This document contains no calculations or measurements, only machine-learned estimates of what each named method would give. Some random noise has been added.

For the segregation energy for Te on the Si sublattice at the interface between Er and Si(110) (remark: an idealized interface), the ML-r2SCAN value is -2.7 eV.
Using ML-r2SCAN, we find that the interfacial segregation energy for the amorphous Al2Ti2O7/Si(001) interface with Ga occupying one Si site (remark: an idealized interface; a learned potential made the glass) is 0.2 eV.
ML-r2SCAN puts the best-site segregation energy (interface minus semiconductor interior) for substitutional Bi on the Si site at the boundary between Si(001) and a film of CuAl (remark: an idealized interface) at about -1.1 eV.
For an interstitial Al atom at the plane of contact between Pt3Ga and Si(001) (remark: an idealized interface), ML-r2SCAN gives the energy of segregation (dopant at the optimal interface site minus dopant in the semiconductor) as -3.10 eV.
